Machine-learning estimates, not calculations

Formula, Method, Remark, Work of separation W_sep [J m⁻²]
Pt(001) on LaB6(111) (calcium hexaboride structure), estimated r²SCAN+rVV10, "this method has passed no lab check, and failed one on pairs that react", 3.24
Nb2AlC (0001) (P6_3/mmc)/VRh3 (100) (Pm-3m), estimated r²SCAN+rVV10, -, 5.81
Sr2SnS4 (100) (Ama2)/Ag2O3 (010) (Fdd2), estimated r²SCAN+rVV10, -, 1.36
TaMoN (001) (P4/nmm)/FeAl3Si2 (001) (Pbcn), estimated r²SCAN+rVV10, -, 2.24
HfSi2 (010) (Cmcm)/Mg3NF3 (100) (Pm-3m), estimated r²SCAN+rVV10, this method failed a lab check: work of separation, 1.03
YCo5 (10-10) (P6/mmm)/NbN (100) (Fm-3m), estimated r²SCAN+rVV10, -, 3.17
AlN (0001)A (P6_3mc)/CrCl3 (0001) (R-3), estimated r²SCAN+rVV10, -, 0.35
Nb3Au (100) (Pm-3n)/W (111) (Pm-3n), estimated r²SCAN+rVV10, -, 5.57
InAs (100) (F-43m)/MgH2 (110) (P4_2/mnm), estimated r²SCAN+rVV10, -, 0.62
Al (111) (Fm-3m)/MgTiO3 (01-12) (R-3), estimated r²SCAN+rVV10, this method failed a lab check: work of separation, 1.36
Pd2Ge (11-21) (P-62m)/LiCoO2 (0001) (R-3m), estimated r²SCAN+rVV10, this method failed a lab check: work of separation, 1.02
Co2Al9 (101) (P2_1/c)/SnF3 (111) (Fm-3m), estimated r²SCAN+rVV10, this method failed a lab check: work of separation, 1.44
NbGa3 (101) (I4/mmm)/Cr (110) (Im-3m), estimated r²SCAN+rVV10, -, 3.56
I41/amd BaCu2O2(100) on R-3 MgPSe3(0001), estimated r²SCAN+rVV10, -, 0.6
Xe (100) (Fm-3m)/Cu2CdSiTe4 (001) (I-42m), estimated r²SCAN+rVV10, -, 0.2
interface between CuAu (101) and NaTaO3 (010) (orthorhombic perovskite structure), estimated r²SCAN+rVV10, this method failed a lab check: a work of adhesion's change between two substrates, 0.63
HfC (100) (Fm-3m)/HfTe2 (0001) (P-3m1), estimated r²SCAN+rVV10, -, 0.67
InF3 (01-12) (R-3c)/Ge (110) (Fd-3m), estimated r²SCAN+rVV10, -, 1.16
Ga (001) (Cmce)/Y4C5 (110) (Pbam), estimated r²SCAN+rVV10, -, 1.82
Fm-3m Cu(100) on Pnma BiCuS2(001), estimated r²SCAN+rVV10, this method failed a lab check: work of separation, 1.42
FeAs2 (010) (Pnnm)/SrMnO3 (110) (Pm-3m), estimated r²SCAN+rVV10, -, 1.27
Sr(111) on WB(110) (α-MoB structure), estimated r²SCAN+rVV10, "this method has passed no lab check, and failed one on pairs that react", 2.1
Fm-3m Mg2Sn(111) on P63/mmc Al5C3N(0001), estimated r²SCAN+rVV10, -, 0.64
V6Si5 (110) (Ibam)/Pd (100) (Fm-3m), estimated r²SCAN+rVV10, -, 4.63
I4/mmm TiAl3(101) on Im-3m Ta(110), estimated r²SCAN+rVV10, -, 3.8
HgIn (11-20) (R-3m)/Cu (111) (Fm-3m), estimated r²SCAN+rVV10, -, 1.9
YbIn (100) (Pm-3m)/Cu2SnTe3 (101) (Imm2), estimated r²SCAN+rVV10, -, 1.5
interface between TiN (001) and LiYF4 (112) (scheelite structure), estimated r²SCAN+rVV10, this method failed a lab check: a work of adhesion's change between two substrates, 1.02
CdTe (110) (F-43m)/ZnSnAs2 (110) (I-42d), estimated r²SCAN+rVV10, -, 0.49
ScSb (100) (Fm-3m)/Mg (0001) (P6_3/mmc), estimated r²SCAN+rVV10, -, 1.04
Sn (101) (I4_1/amd)/ZrH2 (101) (I4/mmm), estimated r²SCAN+rVV10, -, 1.69
interface between TiN (001) and Sc-terminated ScB2 (0001) (aluminium diboride structure), estimated r²SCAN+rVV10, "this method has passed no lab check, and failed one on pairs that react", 2.04